Properties predicted by machine learning (not first-principles results).

Ru9ZnGe2 [P4/mmm] by ML-r2SCAN => average speed of sound 3.41 km s⁻¹